# Surrogate-model predictions for known or invented materials (not simulated directly)

Formula; Method; Remark; Work of separation (WoS) [J/m²]
MgS(100) on a Cu(111) substrate, fit 3; ML-r2SCAN+rVV10; this method failed a lab check; 1.11
PdSi(101) on a Te₃SeO₈(001) substrate; ML-r2SCAN+rVV10; this method failed a lab check; 0.61